Rough figures, taken from calculations and perturbed at random

Crystal  Case  Functional  Remark  Result
wurtzite GaN  nearest-neighbour configuration of a single O atom replacing N and the Li-on-Ga substitution  approximate HSE06  -  0/-1 ionization level above the VBM 1.03 eV
polar orthorhombic HfO2  Si substituting for Hf directly beside the Al-on-Hf substitution  approximate HSE06  the host may rearrange around Al_Hf–Si_Hf(+1)  transition level above valence band (+1/0) 0.83 eV